ML-DFT-r2SCAN gives NbKSi2O7 (space group P4bm, #100) a Tr(κL)/3 of the isotopically pure material at 300 K (BTE, r2SCAN functional) of 1.9 W m-1 K-1.

ML-r2SCAN with hybrid band edges gives amorphous B0.9Lu0.1O1.5 on GaN (remark: a learned potential made the glass; this method failed a lab check) a conduction band discontinuity (barrier for electrons) of 4.3 eV.

ML-HSE06 with spin-orbit coupling gives Mg2ScBSe (space group P4/mbm, #127) a predicted band gap of 0.0 eV.

ML-DFT-r2SCAN gives AlTaGe (space group P4/nmm, #129) a bulk modulus K of 149 GPa.

ML-DFT-r2SCAN gives a dilute La impurity in silicon (space group I4_1/amd, #141) a dissolution energy from the elemental solute of 1.2 eV.

ML-r2SCAN+U gives Tl2CsP3F12 (space group R-3m, #166) an enthalpy of formation of -2.6 eV/atom.

ML-DFT-r2SCAN gives Ta3Ca on amorphous ZrO2 (remark: a learned potential made the glass) a W_sep (unrelaxed) of 3.0 J m-2.

ML-r2SCAN+U predicts that the (2-11) surface of Mn2MoO6 (space group P-1) has a surface energy γ of 0.5 J m-2.

ML-DFT-r2SCAN gives the (103) surface of La4MgW (space group P4/mmm) a work function φ of 3.0 eV.

ML-DFT-r2SCAN predicts that a (103) slab of IrOsSm (space group Imma, #74) has a work function φ of 3.7 eV.

ML-r2SCAN+rVV10 with HSE06 band edges gives Bi on Cd's site in Cu2CdGeTe2Se2 (space group C2) (in the growth that favours it most) (remark: further charges may be stable) a ΔHf (EF = E_VBM + Eg/2) of 0.9 eV.

an ML model of a learned potential predicts that amorphous 64.9SiO2·16.9La2O3·12.2Y2O3·6.1Al2O3 has a ρ_mass of 4.0 g/cm^3.

ML-DFT-r2SCAN predicts that Ga4Au9 (space group P-43m, #215) has a plasma frequency ωp of 4.0 eV.

ML-HSE06 with spin–orbit coupling gives the MgS/GaAs0.25P0.75 heterojunction, pseudomorphic on GaAs(001) (remark: this method failed a lab check) a valence-band offset (MgS minus GaAs0.25P0.75) of -2.2 eV.

ML-DFT-r2SCAN gives a (100) slab of WCs2O2F4 (space group C2/c, #15) a surface energy γ of 0.2 J m-2.

ML-r2SCAN+rVV10 predicts that Na and S on each other's sites in Na3Y3TeS8 (space group R-3m) (charge: 0) has an energy required to interchange two atoms on nearby lattice sites of 3.4 eV.

ML-DFT-HSE06 predicts that K4Si5O12 (space group P-4, #81) has a predicted band gap of 6.2 eV.

ML-r2SCAN+U and HSE06 predicts that nickel niobate (space group C2/c, #15) has an ε(0) of 17.

ML-DFT-r2SCAN gives a neutral O vacancy in NbO(PO4) (space group C2/c) (O-rich) a formation energy of 4.6 eV.

ML-DFT-r2SCAN predicts that Y6IrTe2 (space group P-3m1) has a room-temperature resistivity of 118 μΩ·cm.

ML-DFT-r2SCAN gives the (100) surface of Rb2Nb3O5Cl7 (space group C2/c) (from the bulk band edges) an IP of 7.2 eV.

ML-DFT-r2SCAN predicts that Sn3Cu2O8 (space group P6_3mc, #186) has an ε(0) of 12.

ML-DFT-r2SCAN gives Fe2CrYCsF10 (space group Pnnm, #58) a mh* of 41 m_e.

ML-r2SCAN+rVV10 gives W6Tc9Zn4Sc6Ce5 (space group Cmce, #64) a G of 49 GPa.

ML-r2SCAN+rVV10 with HSE06 band edges gives the ZrNCl monolayer/PtTe interface (remark: this method failed a lab check) a ΦBn of 0.3 eV.

ML-DFT-r2SCAN predicts that the Ti host with Re solute at T = 800 K has a free energy of solute segregation to grain boundaries of -0.4 eV.

ML-DFT-r2SCAN predicts that magnesium pyroarsenate (space group C2/c, #15) has a predicted band gap of 4.2 eV.

ML-r2SCAN+rVV10 predicts that the MoSSe monolayer (S side down)/graphite interface has a Wad (unrelaxed) of 0.3 J m-2.

ML-r2SCAN with HSE06 band edges gives Ni on Mg's site in MgZn3O4 (space group Cm) (remark: further charges may be stable) an E(-/0) - E_VBM of 3.4 eV.

ML-r2SCAN+rVV10 predicts that amorphous 78.8SrO·21.2B2O3 (remark: a learned potential made the glass) has a formation energy of -3.0 eV/atom.

ML-DFT-PBEsol predicts that Sn4Zr3Sb2 (space group C222, #21) has a room-temperature resistivity of 23 μΩ·cm.

ML-DFT-HSE06 predicts that a (131) slab of Ru2Gd5O12 (space group C2/m, #12) (from the bulk band edges) has an IP of 6.2 eV.